ML-r²SCAN predicts that H1 K1 O4 Se1 (P6_3, #173) has an electron eff. mass (ab plane) of 0.66 m₀.
ML-r2SCAN+U predicts that Co1 O2 Rb1 (P4/nmm, #129) has an electron eff. mass (ab plane) of 4.3 m₀.
ML-r2SCAN+rVV10 predicts that K1 Nb1 S4 Tl2 (I-42m, #121) has an electron eff. mass (ab plane) of 1.57 m₀.
ML-r²SCAN gives KInBr2F2 (P4/mmm) an electron eff. mass (ab plane) of 0.45 m₀.
ML-r2SCAN+U predicts that Al2 Cr1 F6 Zn1 (I4/mmm, #139) has an electron eff. mass (ab plane) of 0.89 m₀.
ML-r²SCAN gives Ac2 K3 Nb3 O12 (P-62m, #189) an electron eff. mass (ab plane) of 0.96 m₀.
ML-r2SCAN+rVV10 predicts that Ba3 Bi1 Na3 P2 (P-62m, #189) has an electron eff. mass (ab plane) of 0.56 m₀.
ML-r2SCAN+rVV10 predicts that As4 Se7 Si1 (P-3m1, #164) has an electron eff. mass (ab plane) of 0.137 m₀.
ML-r2SCAN+rVV10 gives Ga1 In1 Na2 S4 (I-4, #82) an electron eff. mass (ab plane) of 0.31 m₀.
ML-r²SCAN gives Ca3 Li1 Nb1 O6 (R-3c, #167) an electron eff. mass (ab plane) of 2.11 m₀.
ML-r²SCAN predicts that Al2 La1 Na1 O8 (I-4m2, #119) has an electron eff. mass (ab plane) of 3.9 m₀.
ML-r²SCAN gives Ba4OCl6 (P42/nmc) an electron eff. mass (ab plane) of 0.55 m₀.
ML-r2SCAN+U+rVV10 gives Cl6 K1 Mg1 Mo1 (P-31c, #163) an electron eff. mass (ab plane) of 11.4 m₀.
ML-r2SCAN+rVV10 predicts that Ag1 Ho1 Te2 (P-42_1m, #113) has an electron eff. mass (ab plane) of 0.50 m₀.
ML-r²SCAN predicts that Mg3GaN3 (P63/m) has an electron eff. mass (ab plane) of 0.212 m₀.
ML-r2SCAN+rVV10 gives Na3Ca3GaSb4 (P63mc) an electron eff. mass (ab plane) of 0.33 m₀.
ML-r2SCAN+rVV10 gives Cl2 Fr2 H4 Te1 (P6_3/m, #176) an electron eff. mass (ab plane) of 1.06 m₀.
ML-r²SCAN gives O2 Th1 (P4/nbm, #125) an electron eff. mass (ab plane) of 1.07 m₀.
ML-r²SCAN gives In2 K2 Li4 O19 Se4 (I4_1/a, #88) an electron eff. mass (ab plane) of 0.57 m₀.
ML-r²SCAN gives Li7 Np1 S6 (R3, #146) an electron eff. mass (ab plane) of 9.6 m₀.
ML-r2SCAN+U predicts that La1 Mo1 O4 (P4/nbm, #125) has an electron eff. mass (ab plane) of 1.13 m₀.
ML-r2SCAN+rVV10 predicts that Cu2SnCl6 (R-3) has an electron eff. mass (ab plane) of 0.46 m₀.
ML-r²SCAN predicts that Ca2 S1 Si3 (R-3m, #166) has an electron eff. mass (ab plane) of 0.34 m₀.
ML-r2SCAN+rVV10 predicts that Ag2 As1 Sb1 Sr2 (P-6m2, #187) has an electron eff. mass (ab plane) of 0.077 m₀.
ML-r²SCAN predicts that B1 Be1 O6 Si2 (P4_2/m, #84) has an electron eff. mass (ab plane) of 1.25 m₀.
ML-r²SCAN predicts that Br2 Na4 O1 (I4/mmm, #139) has an electron eff. mass (ab plane) of 0.35 m₀.
ML-r²SCAN gives Ag2 Bi2 O2 S1 Se1 (P4mm, #99) an electron eff. mass (ab plane) of 0.195 m₀.
ML-r2SCAN+rVV10 predicts that RaB2H6 (R3m) has an electron eff. mass (ab plane) of 0.94 m₀.
ML-r²SCAN predicts that Hg1 P2 (P4_12_12, #92) has an electron eff. mass (ab plane) of 0.278 m₀.
ML-r2SCAN+U+rVV10 predicts that Cl4 Mn1 Sr1 (I4_1/amd, #141) has an electron eff. mass (ab plane) of 2.58 m₀.
ML-r²SCAN predicts that As4 Br3 Li7 N2 Na14 (R3m, #160) has an electron eff. mass (ab plane) of 0.244 m₀.
ML-r2SCAN+rVV10 gives At2 Au1 U1 (R3m, #160) an electron eff. mass (ab plane) of 0.53 m₀.